Estimated by a model fitted to DFT

[estimated r2SCAN+rVV10] β-Co(100)/half-Heusler TmNiSb(110) junction (remark: this method failed a lab check: work of separation): work of separation = 2.98 J/m2
[estimated r2SCAN+rVV10] cubic HfRu(100)/trigonal Ag2BaS2(0001) junction (remark: this method failed a lab check: work of separation): work of separation = 2.03 J/m2
[estimated r2SCAN+rVV10] P-6m2 WN(10-10) on I-4 Ni3P(110): work of separation = 1.52 J/m2
[estimated r2SCAN+rVV10] I41/amd YSi2(001) on P4/mbm KAlF4(001) (remark: this method failed a lab check: work of separation): work of separation = 0.2 J/m2
[estimated r2SCAN+rVV10] tetragonal Ni3P(101)/cubic Ni3Ge(111) junction: work of separation = 3.34 J/m2
[estimated r2SCAN+rVV10] m-LaVO4(010)/orthorhombic BaAu2P4(001) junction: work of separation = 0.47 J/m2
[estimated r2SCAN+rVV10] tetragonal TaO2(101)/marcasite-type OsSb2(010) junction (remark: this method failed a lab check: work of separation): work of separation = 1.39 J/m2
[estimated r2SCAN+rVV10] P63/mmc Ti3AlC2(0001) on Fm-3m SnF3(111) (remark: this method failed a lab check: work of separation): work of separation = 3.52 J/m2
[estimated r2SCAN+rVV10] P63/mmc TaS2(0001) on Pm-3m SrTiO3(100) (remark: this method failed a lab check: work of separation): work of separation = 0.65 J/m2
[estimated r2SCAN+rVV10] Fd-3m LaRu2(100) on Fd-3m Si(100) (remark: this method failed a lab check: work of separation): work of separation = 3.48 J/m2
[estimated r2SCAN+rVV10] rhombohedral RbLaS2(10-14)/cubic Mg2Si(110) junction: work of separation = 0.83 J/m2
[estimated r2SCAN+rVV10] cubic CoGa(110)/tetragonal MoO2(101) junction: work of separation = 1.81 J/m2
[estimated r2SCAN+rVV10] cubic RbBr(100)/cubic CaTe(100) junction: work of separation = 0.21 J/m2
[estimated r2SCAN+rVV10] Ca(001) on LaInO3(100) (orthorhombic perovskite structure) (remark: this method failed a lab check: a work of adhesion's change between two substrates): work of separation = 2.14 J/m2
[estimated r2SCAN+rVV10] cubic PbTiO3(100)/orthorhombic Cs2S3(010) junction: work of separation = 0.66 J/m2
[estimated r2SCAN+rVV10] tetragonal Hf3Si2(110)/pyrochlore Gd2Ti2O7(110) junction (remark: this method failed a lab check: work of separation): work of separation = 2.92 J/m2
[estimated r2SCAN+rVV10] rhombohedral SbI3(0001)/tetragonal PbTiO3(100) junction: work of separation = 0.4 J/m2
[estimated r2SCAN+rVV10] tetragonal ZrAl3(001)/cubic MgSe2(100) junction (remark: this method failed a lab check: work of separation): work of separation = 1.81 J/m2
[estimated r2SCAN+rVV10] P63/mmc Zn(0001) on Fm-3m DyH2(111): work of separation = 1.5 J/m2
[estimated r2SCAN+rVV10] F-43m GaSb(100) on P-4m2 CdZnTe2(112) [zincblende (110)]: work of separation = 0.51 J/m2
[estimated r2SCAN+rVV10] orthorhombic MoP2(021)/trigonal ZrSe2(0001) junction (remark: this method failed a lab check: work of separation): work of separation = 0.44 J/m2
[estimated r2SCAN+rVV10] CaCu5-type YCo5(10-10)/orthorhombic Sc2S3(001) junction (remark: this method failed a lab check: work of separation): work of separation = 1.96 J/m2
[estimated r2SCAN+rVV10] I4/m Nb5Se4(100) on P63/mmc Ru(0001): work of separation = 2.39 J/m2
[estimated r2SCAN+rVV10] tetragonal TaRu(101)/zircon-type ZrSiO4(100) junction (remark: this method failed a lab check: work of separation): work of separation = 1.44 J/m2
[estimated r2SCAN+rVV10] Fm-3m Co(111) on Pmc21 AlGaN2(110) [wurtzite (10-10)] (remark: this method failed a lab check: work of separation): work of separation = 2.3 J/m2
[estimated r2SCAN+rVV10] orthorhombic ZrTe5(010)/rhombohedral NaErS2(10-11) junction (remark: this method failed a lab check: work of separation): work of separation = 0.36 J/m2
[estimated r2SCAN+rVV10] P63/mmc Ti2InN(10-10) on Fm-3m Al(100): work of separation = 1.58 J/m2
[estimated r2SCAN+rVV10] tetragonal BaTiO3(100)/cubic AlP(100) junction: work of separation = 1.88 J/m2
[estimated r2SCAN+rVV10] fcc Cu(111)/monoclinic YNbO4(22-1) junction (remark: this method failed a lab check: work of separation): work of separation = 1.02 J/m2
[estimated r2SCAN+rVV10] orthorhombic HfSi(001)/monoclinic CoGe(001) junction: work of separation = 3.47 J/m2
[estimated r2SCAN+rVV10] F-43m YNiBi(110) on P42/m PdS(110): work of separation = 1.95 J/m2
[estimated r2SCAN+rVV10] 3C-Ag(100)/trigonal Ge2Sb2Te5(0001) junction (remark: this method failed a lab check: work of separation): work of separation = 0.9 J/m2